These calculated values have been blurred a little, so none is exact

approximate hybrid DFT (HSE06) predicts that the Ge_Zr-N_O complex in monoclinic zirconium oxide has a transition level ε(+1/+3) measured from the VBM of 1.8 eV.

approximate hybrid DFT (HSE06) gives the S_O-O_i complex in baddeleyite-type hafnium dioxide an E_bind for Fermi energy at the conduction band edge (positive = bound) of 0.42 eV.

approximate hybrid DFT (HSE06) gives Cl_S in 2H-tungsten disulphide in P63/mmc, #194 a transition level ε(0/+1) measured from the VBM of 1.02 eV.

approximate hybrid DFT (HSE06) gives a vacancy of C next to a vacancy of C in 3C-SiC in F-43m a transition level ε(0/+1) measured down from the CBM of 0.34 eV.

approximate hybrid DFT (HSE06) gives Ge on Y's site next to Hf on Y's site in cubic Y2O3 in Ia-3 (remark: some electrons of Ge_Y(-2) may be the host's own) an E_bind for Ge_Y′′ + Hf_Y^• -> (Ge_Y-Hf_Y)′ (positive = bound) of 0.63 eV.

approximate hybrid DFT (HSE06) gives O interstitial migration in hexagonal boron nitride (charge state -2) a ΔE_m for migration in the (0 0 1) plane of 0.2 eV.

approximate hybrid DFT (HSE06) gives As on Si's site next to P on Si's site in diamond cubic Si in Fd-3m an E_bind for As_Si^• + P_Si^• + 2 e⁻ -> (As_Si-P_Si)^× (positive = bound) of 0.07 eV.

approximate DFT (r2SCAN) gives vanadium interstitial migration in hexagonal lanthanum(III) oxide (charge state +5) (remark: The lowest form's or the saddle's largest moves, in the smaller cell and then in HSE06, add up to over 0.8 Å, so HSE06's value is less sure) a ΔE_m for migration in the (0 0 1) plane of 0.59 eV.

approximate DFT (r2SCAN) predicts that Ga interstitial migration in zircon-type ZrSiO4 (charge state +3) has a migration energy barrier along the [0 0 1] direction of 0.14 eV.

approximate DFT (r2SCAN) predicts that vacancy-mediated Au diffusion on the Ta sublattice in rock-salt tantalum monocarbide has an E_mig for 3D diffusion of 4.23 eV.

approximate hybrid DFT (HSE06) gives the Sc_Al-N_i complex in w-aluminium nitride a transition level ε(-1/0) measured from the VBM of 3 eV.

approximate hybrid DFT (HSE06) predicts that the F_O-Sb_Ge complex in rutile germanium oxide in P42/mnm, #136 has a transition level ε(0/+2) measured from the VBM of 3.42 eV.

approximate hybrid DFT (HSE06) gives the Hf_Al-V_O complex in rhombohedral lanthanum aluminum oxide in R-3c, #167 an E_bind for Hf_Al^• + V_O^•• -> (Hf_Al-V_O)^••• (positive = bound) of -0.9 eV.

approximate hybrid DFT (HSE06) gives the Zn_Ga-Zr_Ga complex in beta-gallia a transition level ε(0/+1) measured from the VBM of 0.53 eV.

approximate hybrid DFT (HSE06) gives the C_P-Mg_In complex in zinc-blende indium(III) phosphide in F-43m, #216 an E_bind for Fermi energy at mid-gap (positive = bound) of -0.6 eV.

approximate DFT (r2SCAN) gives vacancy-mediated Cl diffusion on the O sublattice in bixbyite indium sesquioxide (charge state +3) an E_mig for 3D diffusion of 2.07 eV.

approximate hybrid DFT (HSE06) predicts that Be on Ga's site next to Zn on Ga's site in wurtzite GaN in P63mc has an E_bind for Be_Ga′ + Zn_Ga′ -> (Be_Ga-Zn_Ga)′′ (positive = bound) of -0.44 eV.

approximate hybrid DFT (HSE06) gives F on O's site next to a vacancy of N in Si2N2O in Cmc21 (remark: F_O–v_N can rearrange into a lower defect; v_N(0) can rearrange into a lower defect; v_N can rearrange into a lower defect) an E_bind for F_O′ + V_N^× -> (F_O-V_N)′ (positive = bound) of 1 eV.

approximate hybrid DFT (HSE06) predicts that Al on Sc's site next to Mg on Sc's site in cubic Sc2O3 in Ia-3 (remark: the host may rearrange around Al_Sc–Mg_Sc(+1); the host may rearrange around Mg_Sc(+1)) has an E_bind for Al_Sc^× + Mg_Sc^• -> (Al_Sc-Mg_Sc)^• (positive = bound) of 0.02 eV.

approximate hybrid DFT (HSE06) gives the Ge_Al-N_O complex in α-aluminium oxide (remark: Ge_Al–N_O(+4) may not be converged) an E_bind for Ge_Al^• + N_O^••• -> (Ge_Al-N_O)^•••• (positive = bound) of -0.98 eV.

approximate hybrid DFT (HSE06) predicts that the Y_Ca-H_i complex in alpha-calcium difluoride (remark: the host may rearrange around Y_Ca–H_i(-2); the host may rearrange around Y_Ca(-1)) has an E_bind for Y_Ca′ + H_i′ -> (Y_Ca-H_i)′′ (positive = bound) of 0.19 eV.

approximate hybrid DFT (HSE06) predicts that Cl on O's site next to a vacancy of Zn in wurtzite ZnO in P63mc has an E_bind for neutral defects (positive = bound) of 3.56 eV.

approximate hybrid DFT (HSE06) gives the Zn_Ga-Zn_Ga complex in 3C-gallium(III) phosphide a transition level ε(-2/-1) measured down from the CBM of 1.33 eV.

approximate DFT (r2SCAN) gives La interstitial migration in zinc-blende gallium(III) arsenide (charge state +3) an E_mig for 3D diffusion of 1.17 eV.